Neural-network predictions (not first-principles results):

We ran ML-r2SCAN on BaAlF5 (P212121) and found that its electronic permittivity by r2SCAN is 2.22.
When Mo3Ba4Se7 (R3m, rhombohedral) is calculated with ML-r2SCAN, the electronic permittivity by r2SCAN is 8.4.